# Surrogate-model predictions for materials that may not exist (not first-principles results)

| Compound | Space group | System | Functional | Result |
|---|---|---|---|---|
| TaPO5 | P4/n | - | ML-r2SCAN + spin-orbit coupling | valence-band spin-splitting strength αv 0.0000 eV Å |
| Cd4IrO6 | R-3c | neutral O vacancy, O-rich | ML-r²SCAN | Δμ_tot -0.01 μ_B |